In place of calculations or measurements, all entries below give a machine-learned model's estimate of what the named method would yield. Some random noise has been added.

Q: What is the ML-estimated r²SCAN+rVV10 relaxed separation work (lower of the values for leaving the impurity on the film or on the substrate) for Cu(001) on TaN-ended Ta2N(-12-11) with a sheet density of 7.8e14 Cl atoms per cm² trapped beneath the film (remark: this method has passed no lab check, and failed one on pairs that react)? A: about 0.4 J/m².
Modelling a pair made of Ta at an interstitial site and Sr incorporated on the Y sublattice in cubic yttria (Ia3̄) with ML-estimated DFT-HSE06, one finds that the E_bind (energy released on pairing) for neutral pair from neutral constituents is 4.64 eV.
For Zr on Ga's site next to interstitial O in zinc-blende GaP (F-43m), we find the ML-estimated DFT-HSE06 binding energy (positive if they attract) (between neutral defects) to be 2.3 eV.
The entry for one H atom in an interstitial position at the Si(100) face beneath a layer of Zr5Ge3 (Mn5Si3 type) (remark: an idealized interface) records the ML-estimated DFT-r2SCAN segregation energy per atom (most stable interface position minus a position inside the semiconductor) as -1.55 eV.
Turning to Sn on Si(111) with the Hf_i defect at the interface (remark: an idealized interface), the ML-estimated DFT-r2SCAN segregation energy (dopant energy at the best interface site minus that inside the semiconductor) amounts to -2.3 eV.
For the ScP/Si(100) heterointerface hosting substitutional Be on the Si site (remark: an idealized interface), the interfacial segregation energy (energy at the preferred interface site, taking the semiconductor interior as zero) expected from ML-estimated DFT-r2SCAN is -2.11 eV.
The value we adopt for the ML-estimated DFT-r2SCAN work of separation of the Ni(111)/tetragonal zirconia-type ZrO2(101) stack with N at an areal density of 6.6 nm^-2 between the layers (remark: not checked against measurements) is 0.7 J/m².
Result for an interstitial Ag atom adjacent to an interstitial Hf atom in 2H-WSe2 (P63/mmc), ML-estimated DFT-HSE06 level, binding energy (positive if they attract) (between neutral defects): about 0.87 eV.
With the ML-estimated DFT-HSE06 functional, the binding energy (positive if they attract) (between neutral defects) for Co on Ge's site next to interstitial O in zinc-blende SiGe (F-43m, an ordered alloy) works out to 0.3 eV.
The ML-estimated DFT-r2SCAN prediction for the minimum segregation energy (interface minus semiconductor interior, at the most favourable site) of one Ag atom in an interstitial position at the Si3Ge(001) face beneath a layer of a-Al2O3 (remark: an idealized interface; a learned potential made the glass) is -2.1 eV.
Question: For Sc(0001) in contact with Si2N2O(110) across an interface containing 13.9 atoms of F per square nanometre (remark: not checked against measurements), what is the work of separation (relaxed separated slabs minus the joined interface, per unit area, with the impurity on its preferred side) in ML-estimated DFT-r2SCAN? Answer: about 1.19 J/m².
If ML-estimated DFT-HSE06 is used for the Cl–Co complex (Clᵢ–Co_{Ge}) in diamond-cubic Ge (Fd3̄m, No. 227), the resulting pairing energy for neutral defects (energy cost of separating the pair) is about 0.7 eV.
The table lists the ML-estimated r²SCAN+rVV10 relaxed work of separation (cost per unit area of detaching the film, with the impurity on the more favourable face) for Sb(0001) on C-ended W2C(110) with S at a coverage of 1.12 ML where the two meet (remark: this method has passed no lab check, and failed one on pairs that react) as about 0.7 J/m².
The predicted pair binding energy (positive means attraction) for neutral defects for the Ti_Si–Au_i pair in Si-I, using ML-estimated DFT-HSE06, is 2.98 eV.
The ML-estimated DFT-HSE06 pair binding energy (positive if bound) for neutral pair from neutral constituents for a defect pair of O-site S and interstitial vanadium in m-HfO2 is 0.6 eV.
Based on ML-estimated DFT-HSE06, the pairing energy (neutral defects, positive if bound) for a Ni–Zn defect pair (Niᵢ–Znᵢ) in MgO (magnesia) (Fm-3m, No. 225) is estimated at 1.8 eV.
